Estimated by a model fitted to DFT

ML-predicted r2SCAN+rVV10 predicts that cubic Al (100)/tetragonal CoPt (100) has an interfacial work of separation of 4.58 J/m². ML-predicted r2SCAN+rVV10 gives cubic BaSe (100)/cubic Na2Se (110) an interfacial work of separation of 0.64 J/m². ML-predicted r2SCAN+rVV10 predicts that hexagonal Zr2InN (10-10)/orthorhombic BaBr2 (100) (remark: this method failed a lab check: work of separation) has an interfacial work of separation of 0.57 J/m². ML-predicted r2SCAN+rVV10 predicts that cubic Ni (100)/orthorhombic Ca2Ge (001) (remark: this method failed a lab check: work of separation) has an interfacial work of separation of 2.49 J/m². ML-predicted r2SCAN+rVV10 predicts that cubic TaN (100)/tetragonal Mo2N (101) has an interfacial work of separation of 3.92 J/m². ML-predicted r2SCAN+rVV10 gives Im-3m Ta(110) on P63/mcm Hf5Al3N(0001) an interfacial work of separation of 4.23 J/m². ML-predicted r2SCAN+rVV10 gives hexagonal TaB2 (10-12)/hexagonal NiSb (10-11) an interfacial work of separation of 3.77 J/m². ML-predicted r2SCAN+rVV10 predicts that hexagonal WC (11-20)/cubic Ag (111) has an interfacial work of separation of 2.63 J/m².